Values estimated by a neural network

Compound; Symmetry; Method; Average electron effective mass [mₑ]
NiRuSbO6; #65; ML-r²SCAN+U+rVV10; 2.43